compound  method  remark  predicted E_Tauc [eV]
amorphous Hf64Nb32Si4 oxide  ML-r²SCAN with HSE06's shift  a learned potential made the glass; this method failed a lab check  4.37
a-Ga13.5Ge8.7In6.6W5.9O65.3  ML-r²SCAN with HSE06's shift  a learned potential made the glass; this method failed a lab check  4.04
amorphous silver-silicon-selenium (24 at.% Ag, 36 at.% Si and 40 at.% Se)  ML-r²SCAN with HSE06's shift  a learned potential made the glass; this method failed a lab check  1.32
amorphous Al39Si31Na20Ti10 oxide  ML-r²SCAN with HSE06's shift  a learned potential made the glass; this method failed a lab check  4.73
a-Ti15.7Ge13.3Al5.1O65.8  ML-r²SCAN with HSE06's shift  a learned potential made the glass; this method failed a lab check  4.36
a-Si15.6K15.2P7.2B2O59.9  ML-r²SCAN with HSE06's shift  a learned potential made the glass; this method failed a lab check  6.41
a-Si25.3Zr10.3O50.9N13.5  ML-r²SCAN with HSE06's shift  a learned potential made the glass; this method failed a lab check  4.34
a-Ti30.3P2.6O67.1  ML-r²SCAN with HSE06's shift  a learned potential made the glass; this method failed a lab check  4.03
a-La31.7Si6.9O61.4  ML-r²SCAN with HSE06's shift  a learned potential made the glass; this method failed a lab check  5.25
a-Al29.3Zn18.8O30.1N21.8  ML-r²SCAN with HSE06's shift  a learned potential made the glass; this method failed a lab check  3.18
a-Te11.6Y11.3Ge8.1Hf4.2O64.8  ML-r²SCAN with HSE06's shift  a learned potential made the glass; this method failed a lab check  4.11
amorphous gallium-indium-tellurium (25 at.% Ga, 6 at.% In and 69 at.% Te)  ML-r²SCAN with HSE06's shift  a learned potential made the glass; this method failed a lab check  0.79
a-Al22.4Y17.6O60  ML-r²SCAN with HSE06's shift  a learned potential made the glass; this method failed a lab check  5.69
a-La23.3Hf8.8Bi6.1O61.8  ML-r²SCAN with HSE06's shift  a learned potential made the glass; this method failed a lab check  3.87
a-Al34.8Sc5.2O60  ML-r²SCAN with HSE06's shift  a learned potential made the glass; this method failed a lab check  5.95
amorphous Ta62Hf19Nb10Ga9 oxide  ML-r²SCAN with HSE06's shift  a learned potential made the glass; this method failed a lab check  4.58